Neural-network predictions for possibly hypothetical materials (not first-principles results).

Calculations on carbon vacancy hopping in Ti$_{7}$YC$_{8}$ in Fm-3m, no. 225 (path: the easiest) with ML-r2SCAN on a learned potential's paths yield a migration energy of 2.67 eV.
Calculations on CuAu(101) on ZnF2(100) (rutile structure) with ML-r2SCAN+rVV10 (remark: this method failed a lab check) yield an ideal work of separation (W$_{sep}$) of 0.51 J/m^2.
Calculations on NbLaSb glass (atomic ratio Nb:La:Sb = 66:15:19) with ML-r2SCAN with HSE06's shift (remark: a learned potential made the glass; this method failed a lab check) yield a predicted optical band gap (Tauc) of 2.55 eV.
Calculations on the interface between a-Al$_{0.5}$Ba$_{0.5}$O$_{1.07}$N$_{0.12}$ and AlGaAs$_{2}$ with ML-r2SCAN with hybrid band edges (remark: a learned potential made the glass; this method failed a lab check) yield a band offset CBM(Al$_{0.5}$Ba$_{0.5}$O$_{1.07}$N$_{0.12}$) − CBM(AlGaAs$_{2}$) of 1.09 eV.
With ML-r²SCAN, we obtain for YCN$_{2}$F in P2$_{1}$/m, no. 11 a bulk modulus B$_{0}$ of 110 GPa.
Calculations on 2L-Nb$_{2}$Te$_{6}$I with ML-r2SCAN+rVV10 (remark: this method failed a lab check) yield an interfacial work of separation of 0.309 J/m^2.
With an ML model of the study of adsorption in HSE06+D4 (starting from r2SCAN's structures), we obtain for the (12-2) surface of PtGe3 in P2/m a HSE06+D4 adsorption energy of nitrogen of 0.81 eV.
With ML-r2SCAN+rVV10, we obtain for the Sn$_{3}$LaSe$_{6}$ (10-1) surface in P2$_{1}$/m, no. 11 a surface energy γ of 0.31 J/m^2.
With ML-r²SCAN, we obtain for amorphous Si54Al46 oxynitride with 39% N (remark: a learned potential made the glass) an energy of formation (E$_{form}$) of -2.20 eV per atom.
Calculations on SnHfBeSrO$_{6}$ in F-43m, no. 216 with ML-r²SCAN yield a hole effective mass of 1.92 m_e.
With ML-r2SCAN+rVV10, we obtain for MoNaAsS in R3m, no. 160 (300 K) a lattice thermal conductivity without isotope scattering of 13.1 W/m-K.
Calculations on a zirconium antisite on the bismuth site (ZrBi) in Zr$_{3}$Bi$_{4}$O$_{12}$ in Pc, no. 7 with ML-r2SCAN with HSE06 band edges (remark: further charges may be stable) yield an E(0/1+) - E$_{VBM}$ of 3.36 eV.